{"compound": "Mg8InAl2", "space_group": "Imm2", "system": "(141) surface", "method": "ML-r2SCAN", "γ_surf [J/m2]": 0.7}